Machine-learning estimates for possibly hypothetical materials (not calculations)

| formula | space group | system | method | remark | result |
|---|---|---|---|---|---|
| CaY2O4 | No. 63 | Eu atom occupying a Ca lattice site (Eu_{Ca}) | ML-HSE06 | further charges may be stable | (0/+1) defect level above the top of the valence band 3.17 eV |
| Nb7CrCo8Ge8 | No. 62 | - | ML-r²SCAN | - | ωp 1.41 eV |
| Rb2PtCl6 (rubidium chloroplatinate) | No. 225 | Sr atom occupying a Rb lattice site (Sr_{Rb}) | ML-r²SCAN+rVV10 with HSE06 band edges | further charges may be stable | (0/+1) defect level above the top of the valence band 2.15 eV |
| AcGaO3 | No. 221 | - | ML-r²SCAN | without LO-TO splitting | ω_max(Γ) 603 1/cm |